Machine-learning estimates, not calculations

- baddeleyite-type HfO2, complex formed by an Y substitutional on Hf and an In substitutional on Hf: ML-DFT-HSE06 (remark: shallow levels aren't counted) charge-state transition level (0/+1) under the CBM 5.41 eV